# Machine-learning estimates for real and hypothetical materials

Calculations on the 1L antimonene/nickel disilicide (111) interface with ML-r2SCAN+rVV10 yield an energy per unit area to separate the interface into unrelaxed slabs of 0.8 J/m².
With ML-r2SCAN+rVV10, we obtain for monolayer PdS2 on RhTe2 an energy per unit area to separate the interface into unrelaxed slabs of 0.3 J/m².
Calculations on the 1L hafnium disulfide/rhenium(101̄0) interface with ML-r2SCAN+rVV10 yield an energy per unit area to separate the interface into unrelaxed slabs of 2.2 J/m².
Calculations on the 1L bismuth telluride/magnesium(101̄0) interface with ML-r2SCAN+rVV10 yield an energy per unit area to separate the interface into unrelaxed slabs of 0.8 J/m².
Calculations on the 1L platinum disulfide/niobium nitride (100) interface with ML-r2SCAN+rVV10 yield an energy per unit area to separate the interface into unrelaxed slabs of 2.0 J/m².
With ML-r2SCAN+rVV10, we obtain for the 1L α-In₂Se₃ (octahedral indium down)/nickel disilicide (111) interface an energy per unit area to separate the interface into unrelaxed slabs of 0.8 J/m².
Calculations on monolayer WSSe (S side down) on Zn(10-10) with ML-r2SCAN+rVV10 yield an energy per unit area to separate the interface into unrelaxed slabs of 0.4 J/m².
Calculations on monolayer MoS2 on ZrTe2 with ML-r2SCAN+rVV10 yield an energy per unit area to separate the interface into unrelaxed slabs of 0.3 J/m².